compound & symmetry & functional & modulus of rigidity [GPa] \\
\hline
Br1 Cl3 Ga1 Ti1 & #2 & ML-r2SCAN+U & 6.2 \\
CuFeGeSe4 & Imma & ML-r2SCAN meta-GGA & 32.4 \\
C1 Mg1 Ru1 Y2 & #160 & ML-r2SCAN meta-GGA & 41.5 \\
Al5 Mg2 Ti1 & #12 & ML-r2SCAN meta-GGA & 44.7 \\
Ag1 Al4 Pd3 & #139 & ML-r2SCAN meta-GGA & 50 \\
Cu1 Pd2 & #13 & ML-r2SCAN meta-GGA & 50 \\
Ag2Ga2TeS3 & C2 & ML-r2SCAN+rVV10 & 17.3 \\
Be1 Nb2 Si3 & #38 & ML-r2SCAN meta-GGA & 135 \\
potassium silver nitrate & #14 & ML-r2SCAN meta-GGA & 8.2 \\
Co4 P4 Sr1 Y1 & #123 & ML-r2SCAN meta-GGA & 74 \\
Ag1 Sc3 Se8 Tl4 & #194 & ML-r2SCAN meta-GGA & 20.4 \\
B3 S6 Sc1 & #174 & ML-r2SCAN+rVV10 & 15.5 \\
Nb3GeRu3Pt3Au3 & R-3m & ML-r2SCAN meta-GGA & 54 \\
Ga2TaO3 & P6/mmm & ML-r2SCAN meta-GGA & 44.0 \\
Ag1 Ca1 O6 Ru1 & #149 & ML-r2SCAN+U & 36.7 \\
Al2 Cr2 O6 Sc1 & #12 & ML-r2SCAN meta-GGA & 90 \\
Ga3 Ni2 Sc1 & #191 & ML-GGA-PBEsol & 72 \\
Br1 Fe3 Mg1 O13 Si4 & #160 & ML-r2SCAN meta-GGA & 43.4 \\
Y6Co2In & Immm & ML-GGA-PBEsol & 30.4 \\
C1 P1 Zr2 & #194 & ML-r2SCAN meta-GGA & 115 \\
Co1 O6 Ru1 Tm1 & #149 & ML-r2SCAN+U & 71 \\
Li2 O11 Ta4 & #15 & ML-r2SCAN meta-GGA & 64 \\
ErAu2In2 & I4/mmm & ML-r2SCAN meta-GGA & 19.5 \\
Cr1 Se6 Zr2 & #12 & ML-r2SCAN+rVV10 & 15.1 \\